bilayer of ThTe<sub>2</sub>Br<sub>2</sub> by ML-r2SCAN+rVV10 (remark: this method failed a lab check) -> energy per unit area required to separate the layers 0.229 J/m^2
YAl3Si3 (P63mc), (10-10) surface by ML-DFT (r2SCAN) -> surface energy 0.95 J/m^2
TiSe<sub>2</sub>/monolayer MoSSe (S side down) junction by ML-r2SCAN+rVV10 with HSE06 band edges (remark: this method failed a lab check) -> barrier height Φ<sub>Bn</sub> 1.03 eV
AlZnRh<sub>2</sub>Ru<sub>2</sub>Hf<sub>2</sub> (P-4m2) by ML-DFT (r2SCAN) -> predicted E<sub>g</sub> 0.00 eV
SnMgP<sub>2</sub> (I-42d) by ML-r2SCAN, quasi-harmonic to first order -> direction-averaged linear expansion coefficient α<sub>L</sub>(300 K) computed with the r2SCAN functional 4.5 ×10⁻⁶ K⁻¹
Yb3Ge5 on Cd2SeTe(001) by ML-DFT (r2SCAN) -> interface energy -0.27 J/m^2
InVO4 (P2/c), Cl on O's site by ML-r2SCAN with HSE06 band edges (remark: further charges may be stable) -> (+/0) thermodynamic transition level above the valence band edge 2.39 eV
non-crystalline Te<sub>0.52</sub>Pb<sub>0.3</sub>La<sub>0.18</sub>O<sub>1.61</sub> by ML-r2SCAN+rVV10 (remark: a learned potential made the glass) -> formation energy relative to the pure elements -1.66 eV per atom
TcMnO<sub>3</sub>F<sub>2</sub> (Cmcm) by ML-r2SCAN+U -> formation energy -2.14 eV per atom
amorphous Si56Co37La7 oxynitride with 50% N by ML-r2SCAN+rVV10 (remark: a learned potential made the glass) -> formation energy relative to the pure elements -1.73 eV per atom
K<sub>2</sub>Pt(111) [Fm-3m]/Ba<sub>2</sub>SnO<sub>4</sub>(001) [I4/mmm] interface by ML-r2SCAN+rVV10 with HSE06 band edges -> VBO (K<sub>2</sub>Pt − Ba<sub>2</sub>SnO<sub>4</sub>) 1.53 eV
TiFe<sub>2</sub>O<sub>5</sub> (C2/c) by ML-hybrid DFT (HSE06) -> high-frequency relative permittivity 5.86
CuNa<sub>2</sub>As (Cmcm), arsenic antisite on the sodium site (AsNa), in the growth environment that most promotes this defect by ML-r2SCAN+rVV10 with HSE06 band edges (remark: further charges may be stable) -> formation energy with the Fermi level at midgap 1.90 eV
RuAl(110) on top of wurtzite-type ZnO(11−20) by ML-r2SCAN+rVV10 with HSE06 band edges -> barrier height Φ<sub>Bn</sub> -0.04 eV
non-crystalline Se<sub>0.56</sub>S<sub>0.25</sub>Ge<sub>0.19</sub> by ML-r2SCAN+rVV10 (remark: a learned potential made the glass) -> formation energy relative to the pure elements -0.09 eV per atom
non-crystalline Zr<sub>0.41</sub>Ti<sub>0.28</sub>Hf<sub>0.22</sub>Nb<sub>0.09</sub>O<sub>2.04</sub> by ML-r2SCAN with HSE06's shift (remark: a learned potential made the glass; this method failed a lab check) -> predicted Tauc gap 4.30 eV